Rough figures, taken from calculations and perturbed at random.

Turning to a film of monoclinic CaGa$_4$O$_7$(20$\bar{1}$) on hexagonal BaAgP(0001), the approximate r2SCAN+rVV10 ideal work of separation amounts to about 1.98 J/m2.
The approximate r2SCAN+rVV10 data give the ideal work of separation for Cu(001) deposited on Mo-terminated Mo$_3$Si(001) as about 3.73 J/m2.
With the approximate r2SCAN+rVV10 functional, the ideal work of separation for a film of cubic ScPt(110) on cubic TbHg(110) works out to about 2.61 J/m2.
Method: approximate r2SCAN+rVV10; property: ideal work of separation; structure: I-42d CuAlSe2(101) on Pbcm CaNb2O4(100); value: about 1.54 J/m2.
For reference, the approximate r2SCAN+rVV10 ideal work of separation for a film of rhombohedral Ba$_2$BiSbO$_6$(10$\bar{1}$1) on chalcopyrite MgGeP$_2$(100) is about 0.9 J/m2.
Result for a film of α2-Ti$_3$Al(0001) on hexagonal Pt$_2$Si$_3$(0001), approximate r2SCAN+rVV10 level, ideal work of separation: about 3.92 J/m2.
The approximate r2SCAN+rVV10 number for the ideal work of separation of R-3 ZnPdF6(01-12) on Pnma YScO3(110) is 1.3 J/m2.
The predicted ideal work of separation for a film of hexagonal MoN(10$\bar{1}$1) on antifluorite Mg$_2$Si(111) (remark: this method failed a lab check: work of separation), using approximate r2SCAN+rVV10, is 1.61 J/m2.
Turning to a film of cubic TiIr$_3$(100) on cubic GaSb(100) (remark: this method failed a lab check: work of separation), the approximate r2SCAN+rVV10 ideal work of separation amounts to 3.23 J/m2.
The value we adopt for the approximate r2SCAN+rVV10 ideal work of separation of I4/mmm Li2CN2(101) on P4/nmm SnO(001) is about 0.3 J/m2.
Method: approximate r2SCAN+rVV10; property: ideal work of separation; structure: a film of orthorhombic CaTiO$_3$(010) on cubic SrMnO$_3$(100); value: 4.21 J/m2.
We consider a film of α-B$_6$O(01$\bar{1}$2) on tetragonal ZrO$_2$(100), for which the approximate r2SCAN+rVV10 ideal work of separation is 2.6 J/m2.
